Source of all values: a machine-learned model estimating the named method's output, not calculations or measurements. Some random noise has been added.

Within surrogate r²SCAN, the segregation energy (energy change on moving the dopant from inside the semiconductor to its most stable interface site) for one antimony atom in place of a host Si atom at the interface that Si (110) forms with V$_3$Si (remark: an idealized interface) comes to -0.7 eV.
Going by surrogate r²SCAN, the interface segregation energy (lowest-energy interface site minus semiconductor bulk site) for a single tantalum interstitial at the buried interface of PdGe (MnP type)-covered Si (001) (remark: an idealized interface) should be -2.2 eV.
The value we adopt for the surrogate r²SCAN dopant segregation energy of the Pd$_2$Ge/SiGe (001) interface with an extra gold atom between lattice sites (remark: an idealized interface) is about -2.44 eV.
Entry for antimony at a site normally held by Si at the plane of contact between V and SiGe (001) (remark: an idealized interface): surrogate r²SCAN segregation energy (best interface site versus semiconductor bulk, negative values favour pile-up) = -0.43 eV.
Estimated segregation energy per dopant atom for the aluminum interstitial at the interface that SiGe (110) forms with CoSi (remark: an idealized interface) (surrogate r²SCAN): -2.9 eV.
For an extra cobalt atom between lattice sites in the interfacial region of Ta$_5$Si$_3$/Si (111) (remark: an idealized interface), the surrogate r²SCAN interface segregation energy (lowest-energy interface site minus semiconductor bulk site) is -2.8 eV.
